{"formula": "Tb3NaSnS7", "sg": "P63", "xc": "ML-r2SCAN", "effective hole mass [m_0]": 1.34}
{"formula": "Fr2PdS2", "sg": "C2/m", "xc": "ML-r2SCAN, averaged at 300 K, over all directions", "average effective mass of holes [m_0]": 1.89}
{"formula": "RaLa4Si3O13", "sg": "P63", "xc": "ML-r2SCAN", "effective hole mass [m_0]": 5.4}
{"formula": "K2AlFe3Sb2O12", "sg": "P2/m", "xc": "ML-r2SCAN", "effective hole mass [m_0]": 5.6}
{"formula": "Na2TiTe3O12", "sg": "C2/m", "xc": "ML-r2SCAN+U", "effective hole mass [m_0]": 2.58}
{"formula": "HgP2", "sg": "R3m", "xc": "ML-r2SCAN+rVV10", "effective hole mass [m_0]": 0.34}
{"formula": "Ba2TiZnFeO8", "sg": "C2/c", "xc": "ML-r2SCAN", "effective hole mass [m_0]": 4.2}
{"formula": "tin monocarbide", "sg": "P63mc", "xc": "ML-HSE06 with spin-orbit coupling where it matters, averaged at 300 K, over all directions", "direction-averaged hole mass from HSE06 [m_0]": 0.75}
{"formula": "Mn3Sn3Te2O16", "sg": "Cm", "xc": "ML-r2SCAN+U", "effective hole mass [m_0]": 4.0}
{"formula": "LiGa5S8", "sg": "C2", "xc": "ML-r2SCAN+rVV10", "effective hole mass [m_0]": 1.33}
{"formula": "Gd2MgCoO6", "sg": "R-3", "xc": "ML-r2SCAN+U", "effective hole mass [m_0]": 2.56}
{"formula": "Ge12H20O4", "sg": "P21", "xc": "ML-r2SCAN+rVV10", "effective hole mass [m_0]": 1.17}
{"formula": "K2AgCrBr6", "sg": "Fm-3m", "xc": "ML-r2SCAN+U+rVV10", "effective hole mass [m_0]": 0.79}
{"formula": "SrSnV2O8", "sg": "C2/m", "xc": "ML-r2SCAN", "effective hole mass [m_0]": 2.43}
{"formula": "LaAs3S6", "sg": "P21/m", "xc": "ML-r2SCAN+rVV10", "effective hole mass [m_0]": 1.30}
{"formula": "C13H12O2", "sg": "P-1", "xc": "ML-r2SCAN+rVV10", "effective hole mass [m_0]": 8.1}
{"formula": "CuBiO2Cl", "sg": "Cmcm", "xc": "ML-r2SCAN", "effective hole mass [m_0]": 2.44}
{"formula": "V3AgMoAuO8", "sg": "Cm", "xc": "ML-r2SCAN+U", "effective hole mass [m_0]": 3.21}
{"formula": "BiGaO3", "sg": "Pnma", "xc": "ML-r2SCAN+U", "effective hole mass [m_0]": 1.63}
{"formula": "Ca2ZnCoO2Se2", "sg": "P3m1", "xc": "ML-r2SCAN", "effective hole mass [m_0]": 4.3}
{"formula": "P7H11NO8Ba", "sg": "P-1", "xc": "ML-r2SCAN+rVV10", "effective hole mass [m_0]": 7.0}
{"formula": "ZrO(OH)2", "sg": "P21/c", "xc": "ML-r2SCAN", "effective hole mass [m_0]": 2.93}
{"formula": "Mg4(CN2)N2", "sg": "Pnma", "xc": "ML-r2SCAN, averaged at 300 K, over all directions", "average effective mass of holes [m_0]": 2.12}
{"formula": "MoHAsO4·H2O", "sg": "P21", "xc": "ML-r2SCAN+U+rVV10", "effective hole mass [m_0]": 4.8}